Estimates, from a fitted model

# ML-estimated point of fusion [kelvins]; ML-estimated highest optical phonon frequency [meV]; ML-estimated Debye temperature [kelvin]; ML-estimated formation enthalpy [eV/atom]; ML-estimated linear thermal expansion coefficient [10⁻⁶ K⁻¹]
F2, 78.0 137 157 -0.22 44
Pr3CI5, 1218 46.5 147 -1.5 21
Er2W3O12, 1483 121 298 -2.7 6.9
EuZn2 (Imma), 953 21.9 198 -0.34 21
Al2Sb, 885 38.5 263 -0.06 15
K3CoBr5, 753 26.2 154 -1.6 32
Na9SrY3ICl19, 828 35.5 231 -2.3 31
BaSi7, 1327 56.9 452 -0.19 10